## amorphous Si41Ca34Y25 oxide
ML-r2SCAN with HSE06's shift results
remark: a learned potential made the glass; this method failed a lab check
predicted Tauc gap: 6.1 eV